Machine-learning estimates, not calculations

[estimated r2SCAN+rVV10] CuZn (110)/CeO2 (110) (fluorite structure) (remark: this method failed a lab check: a work of adhesion's change between two substrates): work of separation W_sep = 1.43 J/m2
[estimated r2SCAN+rVV10] hexagonal NiAs (10-11) on tetragonal Y2BiO2 (103): work of separation W_sep = 1.39 J/m2
[estimated r2SCAN+rVV10] tetragonal Mo5Si3 (101) on orthorhombic W2C (010): work of separation W_sep = 5.58 J/m2
[estimated r2SCAN+rVV10] antifluorite K2Te (110) on orthorhombic PbBi2S4 (001): work of separation W_sep = 0.48 J/m2
[estimated r2SCAN+rVV10] monoclinic CaGa4O7 (100) on orthorhombic SiS2 (100): work of separation W_sep = 0.45 J/m2
[estimated r2SCAN+rVV10] monoclinic LaTaO4 (100) on rhombohedral NaLuS2 (10-14): work of separation W_sep = 1.15 J/m2
[estimated r2SCAN+rVV10] bcc Nb (100) on CsCl-type NdZn (100): work of separation W_sep = 3.01 J/m2
[estimated r2SCAN+rVV10] I4/mcm Ta2Ni(110) on Pnma SrCO3(100) (remark: this method failed a lab check: work of separation): work of separation W_sep = 1.54 J/m2
[estimated r2SCAN+rVV10] Be (0001)/VSi-ended V3Si (001) (A15 structure) (remark: this method has passed no lab check, and failed one on pairs that react): work of separation W_sep = 3.46 J/m2
[estimated r2SCAN+rVV10] R32 Ni3Se2(10-11) on Pnma Pt2Ge3(100): work of separation W_sep = 1.63 J/m2
[estimated r2SCAN+rVV10] hexagonal Hf (10-11) on cubic YP (100): work of separation W_sep = 2.27 J/m2
[estimated r2SCAN+rVV10] L12 VIr3 (111) on hexagonal TiB2 (0001): work of separation W_sep = 6.37 J/m2
[estimated r2SCAN+rVV10] β′-TaRu (101) on fcc Rh (100): work of separation W_sep = 5.56 J/m2
[estimated r2SCAN+rVV10] tetragonal YSi2 (103) on tetragonal CaHCl (001) (remark: this method failed a lab check: work of separation): work of separation W_sep = 0.26 J/m2
[estimated r2SCAN+rVV10] bcc W (110) on wurtzite-stannite Cu2MgSiSe4 (010) (remark: this method failed a lab check: work of separation): work of separation W_sep = 1.81 J/m2
[estimated r2SCAN+rVV10] Pt(001) on Ti5Si3(10−10) (Mn5Si3 structure) (remark: this method has passed no lab check, and failed one on pairs that react): work of separation W_sep = 5.48 J/m2